- Cr3Rh3Ir2 (space group Immm): ML-DFT-r2SCAN imaginary dielectric function ε2 (interband only) at 5 eV 7.32
- ScAg4In (space group Cmmm): ML-DFT-r2SCAN imaginary dielectric function ε2 (interband only) at 5 eV 5.91
- Sr6Al3SiGe2Pd6 (space group P4mm): ML-DFT-r2SCAN imaginary dielectric function ε2 (interband only) at 5 eV 4.75
- La2Pt2Au (space group P4/mbm): ML-DFT-r2SCAN imaginary dielectric function ε2 (interband only) at 5 eV 8.32